Learned estimates of DFT results:

According to ML-r2SCAN+rVV10 shifted to the HSE06 gap, TlCs₄SbCl₁₂ in P2₁ has a direct absorption at 589 nm of 0.1 per μm.
According to ML-r2SCAN+U shifted to the HSE06 gap, PdCaBaF₇ in P2₁/c has an onset of direct absorption at 10 per μm of 4.56 eV.
At the ML-DFT (r2SCAN) level, Ni₃Fe₃Mn₂ in Pm-3m shows a hydrostatic bulk modulus of 168 GPa.
At the ML-DFT (r2SCAN) level, Na₁₂FeGe₇Au₄ in P3m1 shows a Debye temperature of 226 K.
At the ML-DFT (r2SCAN) level, Pd₆Ni₂Te in Cmmm shows a zero point energy of 25.1 meV/atom.
According to ML-r2SCAN+SOC, aluminate sodalite Al₆Cd₄O₁₂S has a valence spin splitting coefficient α of 0.0092 eV Å.
According to ML-DFT (r2SCAN), MoBaCaO₆ in P-31c has a distance to the next conduction band of its spin of 0.01 eV.
According to ML-r2SCAN shifted to the HSE06 gap, Na2ScSO4F3 in P-1 has a refractive index at 589 nm of 1.51.
At the ML-DFT (r2SCAN) level, PdErSe in P2₁3 shows a Debye temperature of 202 K.
At the ML-r2SCAN and r2SCAN+rVV10 level, Y2Sc9In3Se21 in C2/c shows an ionic permittivity of 10.2.
According to ML-DFT (r2SCAN), GaSnY₂ in P4/mmm has an elastic constant (C13) of 50 GPa.
According to ML-r2SCAN+U, MoIn₃O₇ in P-3c1 has a Young's modulus of 176 GPa.
At the ML-DFT (r2SCAN) level, Pt₃CuInV₁₆Zr in P3m1 shows a daylight through a 10 nm film of 14.4 %.
At the ML-r2SCAN with HSE06 band edges level, interstitial H in Ni2GaFeO4 in P-3m1 (remark: further charges may be stable) shows a transition level below conduction band (0/-1) of 0.39 eV.
At the ML-DFT (r2SCAN) level, Sn4PdMg3 in P4/mmm shows a resistivity times mean free path along best axis of 10.2 ×10⁻¹⁶ Ω m².
At the ML-DFT (r2SCAN) level, Ba₂Si₇As in P-4m2 shows a states at the Fermi level of 0.281 per eV per atom.